Approximate values from a learned model for materials that may not exist.

Formula; Space group; Case; Theory; Antisite pair formation energy (nearby sites) [eV]
intermetallic Nb4Sn3; I-43d, No. 220; Nb/Sn site exchange, charge: 0; ML-DFT (r2SCAN); 2.19